Predictions of a model fitted to DFT for real and hypothetical materials (not calculations):

crystal & symmetry & method & remark & result \\
\hline
NaBa2Ta3Pd9 & P-4m2 & ML-HSE06 & - & predicted E_gap 0.00 eV \\
triclinic Sr₃Y₂Al₅Sn₃H₁₅ & P1̄, #2 & ML-r2SCAN & - & predicted E_gap 1.02 eV \\
Cd₃Ti/a-HfSiO₄ gate stack, with 2 interfacial O atoms per nm² & - & ML-r2SCAN & a learned potential made the glass & work per unit area to separate the interface without relaxation 1.45 J/m² \\
Ru3Pt on amorphous HfSiO4 with 4.5 O/nm² between them & - & ML-r2SCAN & a learned potential made the glass & work per unit area to separate the interface without relaxation 1.11 J/m² \\
tetragonal Na₂ZnHfTe₄ & I4̄2m, #121 & ML-r2SCAN+rVV10 & - & direction-averaged phonon thermal conductivity of the isotopically pure crystal at room temperature from the Boltzmann transport equation with r2SCAN 0.57 W m-1 K-1 \\
orthorhombic SrAl₂Se₄ & Cccm, #66 & ML-r2SCAN+rVV10 & - & direction-averaged phonon thermal conductivity of the isotopically pure crystal at room temperature from the Boltzmann transport equation with r2SCAN 2.97 W m-1 K-1 \\
Y2Rh3Al & R-3m & ML-r2SCAN, quasi-harmonic to first order & - & r2SCAN-calculated average linear thermal expansivity at room temperature 9.8 ×10⁻⁶ K⁻¹ \\
monoclinic H₁₁C₅SCl₃O₆ & P2₁/c, #14 & ML-r2SCAN+rVV10 & - & effective mass of holes 10.3 m0 \\